These calculated values have been blurred a little, so none is exact.

The approximate r²SCAN+rVV10 with HSE06 band edges value of the hole barrier from the lower sheet into the upper for the PbI₂/In2Se3-down vdW heterojunction (remark: this method failed a lab check: barrier for holes) is 1.48 eV.
Going by approximate HSE06, the binding energy (positive if they attract) (between neutral defects) for the zinc vacancy next to a substitutional tin impurity at the gallium site in InGaZnO₄ (P2/m, No. 10, an ordered alloy) (remark: the host may rearrange around v_Zn(0)) should be 2.47 eV.
This section concerns the rhombohedral GeTe (112̄0)/Cu₂HgGeS₄ (110) interface, whose work of separation in approximate r²SCAN+rVV10 is 0.72 J/m².
Applied to a substitutional yttrium impurity at the zirconium site next to a substitutional carbon impurity at the oxygen site in monoclinic ZrO₂ (P2₁/c, No. 14), approximate HSE06 gives the binding energy (positive if they attract) (between neutral defects) as about 2.6 eV.
The value we adopt for the approximate HSE06 binding energy (positive if they attract) (B_Ge(-1) + Sn_Ge(0) → B_Ge–Sn_Ge(-1)) of a substitutional tin impurity next to a substitutional boron impurity in Ge is about -0.28 eV.
Next is a substitutional aluminum impurity at the zirconium site next to a substitutional aluminum impurity at the zirconium site in ordered Hf₀.₅Zr₀.₅O₂ (Pc, No. 7, an ordered alloy) (remark: the host may rearrange around Al_Zr–Al_Zr(0)), where approximate r2SCAN puts the transition level above valence band (0/-2) at 0.8 eV.
For the migration barrier (in all three dimensions) for interstitial cobalt diffusion in diamond-cubic C (charge state +1, unpaired electrons: 2), the approximate HSE06 value is 0.97 eV.
Our approximate r2SCAN estimate of the energy relative to the main interface site (in place of Ge, in the third atomic layer of Si0.25Ge0.75) for bismuth replacing germanium or silicon at the interface between the Ge layer and the Si₀.₂₅Ge₀.₇₅(001) substrate (1.59×10¹⁴ per cm²) (remark: the alloy is an ordered stand-in) is -0.01 eV.
Question: For the CoGa (110)/AlGa₃N₄ (010) [wurtzite (11-20)] interface (remark: this method failed a lab check: work of separation), what is the work of separation in approximate r²SCAN+rVV10? Answer: 1.64 J/m².
Entry for a substitutional titanium impurity at the gallium site next to a substitutional carbon impurity at the oxygen site in β-Ga₂O₃ (remark: the host may rearrange around C_O–Ti_Ga(+5); C_O–Ti_Ga(+5) may not be converged): approximate PBE0 transition level above valence band (+5/+3) = about 2.67 eV.
For a substitutional strontium impurity at the zirconium site next to a substitutional nitrogen impurity at the oxygen site in monoclinic ZrO₂ (P2₁/c, No. 14), the metastable transition level below conduction band (-1/-2) expected from approximate HSE06 is about 2.88 eV.
The approximate r²SCAN with HSE06 band edges prediction for the electron barrier of the NbGa₃–Ge (111) interface (remark: this method failed its lab check) is 1.0 eV.
Approximate r2SCAN segregation energy (from the interior of In0.5Ga0.5As) for antimony substituted for arsenic or phosphorus at the interface between In₀.₅Ga₀.₅As and the InP(001) substrate (0.72×10¹⁴ per cm²): about 0.00 eV.
When a substitutional boron impurity next to a substitutional aluminum impurity in Ge is treated with approximate r2SCAN, the lowest energy found relative to the nearest pair (charge -2, 4.71 Å apart) is 0.09 eV.
Approximate HSE06 | Te_Ge or Te_Si at the Si₀.₅Ge₀.₅/Si(001) interface (1.69×10¹⁴ per cm²) (remark: the alloy is an ordered stand-in) | energy relative to the main interface site (in place of Si, in the interior of Si) | about 0.02 eV
The table lists the approximate r²SCAN+rVV10 work of separation for Fd-3m C(111) on R-3m CuCrO2(1-102) as 3.6 J/m².
For a system consisting of the interface of AlAs with In₀.₃₇₅Al₀.₆₂₅As₀.₂₅P₀.₇₅, coherently strained to (001)-oriented GaAs, the approximate HSE06 + spin-orbit coupling hole barrier from the first layer into the second is -0.05 eV.
Note that the approximate HSE06 metastable transition level above valence band (-2/-3) for a substitutional yttrium impurity at the zirconium site next to a substitutional magnesium impurity at the zirconium site in monoclinic ZrO₂ is 1.0 eV.
